Calculated results with some random noise added

At the approximate HSE06 level, the 1NN complex of B occupying one Si site with substitutional B on the Si site in beta-Si3N4 [P63/m] shows a binding energy (positive if they attract) (B_Si(-1) + B_Si(0) → B_Si–B_Si(-1)) of 0.24 eV.
At the approximate HSE06 level, Mg on Ga's site next to interstitial H in zinc-blende GaP shows a binding energy evaluated at the valence band's top of 0.91 eV.
At the approximate HSE06 level, nitrogen on the boron site paired with oxygen at a nitrogen site in h-BN shows a binding energy of the complex formed via N_B(0) + O_N(+1) → N_B–O_N(+1) of 0.67 eV.
At the approximate HSE06 level, the 1NN complex of a vacancy left by a missing Be atom with F on the O sublattice in bromellite (BeO) shows a binding energy associated with F_O(+1) + v_Be(+1) → F_O–v_Be(+2) of 0.4 eV.